formula & symmetry & theory & result \\
\hline
Ba$_2$Ti$_3$O$_8$ & P$\bar{4}$, #81 & ML-r²SCAN & electronic part of the relative permittivity at the r²SCAN level 3.70 \\
AgIn$_2$AsTe$_2$ & I$\bar{4}$m2, #119 & ML-HSE & high-frequency dielectric constant 9.9 \\
HfSn$_3$O$_8$ & Pmma, #51 & ML-r²SCAN & electronic part of the relative permittivity at the r²SCAN level 4.21 \\
CsNbBAsO$_6$ & Pna2$_1$, #33 & ML-r²SCAN & electronic part of the relative permittivity at the r²SCAN level 3.59 \\
BaIrF$_6$ (barium hexafluoroiridate(IV)) & P$\bar{1}$, #2 & ML-HSE & high-frequency dielectric constant 2.62 \\
GeU$_3$O$_{10}$ & P$\bar{1}$, #2 & ML-HSE & high-frequency dielectric constant 4.33 \\
barium tetrafluorostannate & P4/nmm, no. 129 & ML-r²SCAN & electronic part of the relative permittivity at the r²SCAN level 3.02 \\
PrN (praseodymium nitride) & Fm$\bar{3}$m, #225 & ML-r²SCAN & high-frequency dielectric constant 13.5 \\
KNaLa$_2$N$_4$H$_4$ & Cm, #8 & ML-r²SCAN & electronic part of the relative permittivity at the r²SCAN level 4.33 \\
ZnV$_3$O$_7$ & Pnma, #62 & ML-HSE & high-frequency dielectric constant 3.97 \\
Mg$_2$TeO$_5$ & C2/c, #15 & ML-r²SCAN & electronic part of the relative permittivity at the r²SCAN level 3.30 \\
Mg2Ag3HgAs3S12 & P1 & ML-HSE & high-frequency dielectric constant 5.48 \\